Rough figures, taken from calculations and perturbed at random.

Going by approximate r2SCAN, the Gibbs free energy of grain boundary segregation for S in the Cu matrix (T = 800 K) should be -0.9 eV.
When Re in the Rh matrix (T = 500 K) is treated with approximate r2SCAN, the Gibbs free energy of grain boundary segregation is -0.04 eV.
Within approximate r2SCAN, the Gibbs free energy of grain boundary segregation for Y in the Pd matrix (T = 750 K) comes to -0.33 eV.
For Ba in the Mo matrix (T = 650 K), the Gibbs free energy of grain boundary segregation expected from approximate r2SCAN is -2.4 eV.
For a system consisting of Co in the Cu matrix (T = 550 K), the approximate r2SCAN Gibbs free energy of grain boundary segregation is about 0.03 eV.
